Surrogate-model predictions

## Sr3Mg24Zn36O2 (strontium magnesium zinc oxide) [I4/mmm, No. 139]
ML-GGA-PBEsol results
bulk modulus: 62 GPa

## Ag2InAlF6 [C2/m]
ML-r²SCAN results
bulk modulus: 44.8 GPa

## lutetium monogermanide [Cmcm, No. 63]
ML-r²SCAN results
bulk modulus: 92 GPa

## Mn-Ag-W compound Mn23Ag23W12 [Pmmn, No. 59]
ML-r²SCAN results
bulk modulus: 121 GPa

## Te7MoPdSe35 [P1]
ML-r2SCAN+rVV10 results
bulk modulus: 17.6 GPa

## W9Tc11Mg3Si37 (tungsten technetium magnesium silicide) [P4mm, No. 99]
ML-r²SCAN results
bulk modulus: 219 GPa

## K2Si5GePtSe13 [P4/n, No. 85]
ML-r²SCAN results
bulk modulus: 13.8 GPa

## Bi2(SeO4)3 [C2/m]
ML-r2SCAN+U results
bulk modulus: 38.8 GPa

## Ta3As4Se2 [Pmmn]
ML-r2SCAN+rVV10 results
bulk modulus: 133 GPa

## Pd6AuIn2 [C2/m]
ML-r²SCAN results
bulk modulus: 158 GPa

## Pt-Au-Zn compound PtAu5Zn6 [Immm, No. 71]
ML-r²SCAN results
bulk modulus: 144 GPa

## TmCuO3 (thulium copper oxide) [Pbcm, No. 57]
ML-r2SCAN+U+rVV10 results
bulk modulus: 164 GPa

## Pd8Sb [I4/mmm]
ML-r²SCAN results
bulk modulus: 177 GPa

## ScY5W4Sb2O24 [P2]
ML-GGA-PBEsol results
bulk modulus: 131 GPa

## Ta-Hf-Rh compound Ta2Hf3Rh [P6_3/mmc, No. 194]
ML-r²SCAN results
bulk modulus: 158 GPa

## K6Li3Al3Sb2As4 [C2/c]
ML-r2SCAN+rVV10 results
bulk modulus: 27.8 GPa

## Ni-Mn-W-Al compound NiMnW4Al2 [P4/mmm, No. 123]
ML-GGA-PBEsol results
bulk modulus: 248 GPa

## LiHf2Sc2AlO9 [P1, No. 1]
ML-r²SCAN results
bulk modulus: 166 GPa

## Y2Sn6Ir9Au4 [P1]
ML-r²SCAN results
bulk modulus: 161 GPa

## Mg2ZrF8 (magnesium zirconium fluoride) [P4/nnc, No. 126]
ML-r²SCAN results
bulk modulus: 97 GPa

## GaSbNb4O8 [I-4m2, No. 119]
ML-r2SCAN+U results
bulk modulus: 148 GPa

## Ra10H18Se3 [Pm, No. 6]
ML-r2SCAN+rVV10 results
bulk modulus: 29.4 GPa

## CuPS [Pnma, No. 62]
ML-r2SCAN+rVV10 results
bulk modulus: 93 GPa

## Ti3V7Si6 [Cm]
ML-r²SCAN results
bulk modulus: 182 GPa